{"compound": "EuMgH4", "space_group": "Cmc21, orthorhombic", "method": "ML-r2SCAN meta-GGA", "gap slope with pressure [meV/GPa]": -36}
{"compound": "Ca4NiAg2", "space_group": "C2/m, monoclinic", "method": "ML-r2SCAN meta-GGA", "reflectance (450 nm) [%]": 59.7}
{"compound": "Sr4In5Ga8Pd3Pt3", "space_group": "P4mm, tetragonal", "method": "ML-r2SCAN meta-GGA", "interband ε2 (1.5 eV)": 22.7}
{"compound": "TlBr4", "space_group": "C2/m, monoclinic", "method": "ML-r2SCAN+rVV10 shifted to the HSE06 gap", "onset of direct absorption at 10 per μm [eV]": 3.00}
{"compound": "CsRbPbSi", "space_group": "I41/a, tetragonal", "method": "ML-r2SCAN meta-GGA", "elastic constant (C66) [GPa]": 6.7}
{"compound": "Sr6In2O", "space_group": "Fm-3m, cubic", "method": "ML-r2SCAN meta-GGA", "wavelength (dip in reflectance) [nm]": 465}
{"compound": "KLi3SiO4", "space_group": "I41/a", "method": "ML-r2SCAN shifted to the HSE06 gap", "direct absorption at 589 nm [per μm]": 0.0}
{"compound": "Ga2Ge2O7", "space_group": "Fd-3m, cubic", "method": "ML-r2SCAN meta-GGA", "elastic constant (C44) [GPa]": 92.4}